{"formula": "CrP₃S₈", "sg": "R3̄m, no. 166", "xc": "ML-r2SCAN+rVV10", "SOC-corrected cohesive energy [eV atom⁻¹]": 3.60}
{"formula": "PdNiC₂", "sg": "C2/m, no. 12", "xc": "ML-r²SCAN", "square root of the mean-square Fermi velocity [×10⁵ m/s]": 4.31}
{"formula": "SrO-ended cubic perovskite-structured SrTiO₃(001) with a Ru(0001) overlayer", "xc": "ML-r2SCAN+rVV10", "vertical distance across the interface [angstrom]": 2.51}
{"formula": "Ga(XeF₂)₃(NF₆)", "sg": "P2₁, no. 4", "xc": "ML-r2SCAN+rVV10", "elastic stiffness C44 [GPa]": 8.2}
{"formula": "Sr₂Al₃Si₄", "sg": "Cmce, no. 64", "xc": "ML-r²SCAN", "elastic stiffness C66 [GPa]": 42.1}
{"formula": "rhombohedral ZnGeO₃(0001) grown on InSe(0001) [P6₃/mmc]", "xc": "ML-r2SCAN+rVV10", "shortest interatomic distance across the interface [angstrom]": 2.77}
{"formula": "Ba3CeGa4Ir4Pt2", "sg": "Ima2", "xc": "ML-r²SCAN", "optical reflectivity R at 650 nm [%]": 51.6}
{"formula": "Y₃TaN₄", "sg": "C2/c, no. 15", "xc": "ML-r²SCAN", "ε″ (interband, 1 eV)": 13.7}